Provenance: each value below was estimated by a machine-learned model emulating the named method, and none was calculated or measured. Some random noise has been added.

In the ML-predicted r2SCAN description of a substitutional Zn atom where Nb3Sn meets Si(001) (remark: an idealized interface), the dopant segregation energy (best interface site relative to the semiconductor interior, negative if the interface is preferred) is -2.0 eV.
The ML-predicted HSE06 value of the binding energy (separated minus paired, all defects neutral) for Bi substituting for N adjacent to Re at a site normally held by B in BN (P63/mmc) is about 4.2 eV.
The segregation energy per dopant atom obtained with ML-predicted r2SCAN for the Cl interstitial at the interface that Si(110) forms with VN (remark: an idealized interface) is about -4.40 eV.
For a layer of Cu(111) on a substrate of WO3(010) (monoclinic tungsten trioxide structure) with 8.1 atoms/nm² of Mg sandwiched between them (remark: not checked against measurements), the separation energy per unit area (after relaxation, impurity kept on the side that minimizes the energy) at the ML-predicted r2SCAN level of theory is 1.4 J/m2.
We report the ML-predicted r2SCAN best-site segregation energy (interface minus semiconductor interior) for Zn at an interstitial site at the boundary between Si(001) and a film of Na (remark: an idealized interface) as about -2.2 eV.
The ML-predicted r2SCAN prediction for the work of separation after relaxation of Ti(0001) on rhombohedral trifluoride-type AlF3(10-10) with F at 4.2 atoms per nm² where the two meet (remark: not checked against measurements) is 0.89 J/m2.
[ML-predicted HSE06] The total neutral-cluster binding energy for a vacant site bordered by three S and one Ge in substitutional positions in Si (Fd-3m) is about 8.4 eV.
Going by ML-predicted HSE06, the pair stabilization energy (energy saved by combining two neutral defects into a neutral complex) for the Ta_Ga substitutional defect paired with one O atom in an interstitial position at nearest-neighbour distance in InGaZnO4 (P2/m) should be 2.9 eV.
Note that the ML-predicted HSE06 interstitial trapping energy (energy before capture minus energy after, neutral charge states throughout) for a monovacancy with one N substituted in its first shell in germanium after capturing interstitial Co is 3.2 eV.
For the 1NN complex of H occupying one Ge site with As substituting for Ge in Ge (Fd-3m), the neutral-pair binding energy (positive when the pair is more stable than its separate neutral parts) at the ML-predicted HSE06 level of theory is 1.56 eV.
As for substitutional Mg on the Ge site at the interface that Ge(110) forms with NbSi2 (remark: an idealized interface), the segregation energy per dopant atom with ML-predicted r2SCAN comes out at -1.6 eV.
Here the segregation energy (final minus initial energy as the dopant leaves the semiconductor interior for the best interface site) for a single Al interstitial at the Re/Si(110) interface (remark: an idealized interface) is given by ML-predicted r2SCAN as -2.0 eV.
The ML-predicted r2SCAN+rVV10 value of the film-substrate work of separation (including relaxation, with the impurity remaining on the surface where it is more stable) for a layer of Sn(100) on a substrate of CoSi2(111) (fluorite structure) with S impurities at 1.1e15 cm⁻² sandwiched between them (remark: this method has passed no lab check, and failed one on pairs that react) is 0.9 J/m².
